Surrogate-model predictions

{"formula": "α-Al2O3", "case": "Mo_Al-Si_Al pair", "xc": "estimated HSE06", "charge-neutral pair binding energy [eV]": 2.06}
{"formula": "silicon", "case": "complex of a C_i interstitial and a Li atom at an interstitial site", "xc": "ML-estimated HSE06", "binding energy (positive if they attract) (C_i(-1) + Li_i(+1) + e⁻ → C_i–Li_i(-1)) [eV]": 1.3}
{"formula": "hafnon (HfSiO4)", "case": "Ge_Si-La_Hf pair", "xc": "estimated HSE06", "binding energy for Ge_Si(0) + La_Hf(+1) → Ge_Si–La_Hf(+1) [eV]": -0.06}
{"formula": "zinc-blende GaAs", "case": "Y_Ga-Ni_i pair", "xc": "ML-HSE06", "Fermi-level-dependent binding energy at mid-gap [eV]": 0.16}
{"formula": "monoclinic Ga2O3", "case": "Y_Ga-Mn_i complex", "xc": "ML-HSE06", "neutral complex dissociation energy [eV]": 0.12}
{"formula": "4H-SiC", "sg": "P63mc", "case": "complex of P on the Si site and a Mn interstitial", "xc": "ML-HSE06", "energy released by the reaction P_Si(+1) + Mn_i(-1) → P_Si–Mn_i(0) [eV]": 0.74}
{"formula": "cubic BN", "case": "substitutional F on the N site in the first coordination shell of a single Ni atom replacing B", "xc": "surrogate HSE06", "binding energy at E_F = the conduction band's bottom [eV]": 3.02}
{"formula": "monoclinic indium gallium zinc oxide (InGaZnO4)", "sg": "P2/m, no. 10", "case": "lanthanum-for-gallium substitution next to interstitial vanadium, ordered arrangement of the alloy atoms", "xc": "ML-predicted HSE06", "binding energy (positive if they attract) (Fermi level at the valence band's top) [eV]": -0.11}
{"formula": "monoclinic HfO2", "case": "complex of Y substituting for Hf and interstitial O at nearest-neighbour separation", "xc": "ML-estimated HSE06", "binding energy (positive if they attract) (Y_Hf(-1) + O_i(+2) → Y_Hf–O_i(+1)) [eV]": 0.94}
{"formula": "wurtzite GaN", "case": "F at an interstitial site in the first coordination shell of the Zr_Ga substitutional defect", "xc": "ML-HSE06", "complex binding energy, Zr_Ga(+1) + F_i(-1) → Zr_Ga–F_i(0) [eV]": 1.04}
{"formula": "monoclinic ZrO2", "case": "P_Zr substitution next to a K_i interstitial", "xc": "ML-HSE06", "binding energy in the neutral charge state [eV]": 2.21}
{"formula": "SiGe, ordered as zinc blende (the real alloy is random)", "case": "B_Ge-F_Si pair", "xc": "surrogate HSE06", "binding energy of the -1 complex [eV]": 0.39}
{"formula": "wurtzite ZnO", "sg": "P63mc", "case": "Be_Zn-Fe_Zn complex", "xc": "ML-estimated HSE06", "energy lowering upon pairing, Be_Zn(0) + Fe_Zn(0) → Be_Zn–Fe_Zn(0) [eV]": 0.07}
{"formula": "bixbyite In2O3", "sg": "Ia-3", "case": "indium atom occupying an oxygen site next to molybdenum in place of one indium atom", "xc": "estimated HSE06", "reaction energy gain for In_O(-1) + Mo_In(+1) → In_O–Mo_In(0) [eV]": 2.14}
{"formula": "rock-salt MgO", "case": "Se in place of one O atom paired with interstitial Fe", "xc": "ML-predicted HSE06", "stabilization energy of the pair in Se_O(0) + Fe_i(+2) → Se_O–Fe_i(+2) [eV]": 0.52}
{"formula": "α-quartz SiO2", "case": "Y on Si's site next to interstitial Fe", "xc": "estimated HSE06", "binding energy of the pair in charge state 0 [eV]": 1.64}